Estimates, from a fitted model

Table. ML-estimated enthalpy of formation [eV per atom].
ZnAs₂S₄ -0.38
Pt₅Li -0.21
CoOF -1.60
CoAsO₃ -1.42
SrB₂Br₈ -1.16
B4C3 -0.19
NiS₃O₁₀ (P1̄, no. 2) -1.39
Cr₁₇Tb₂ 0.08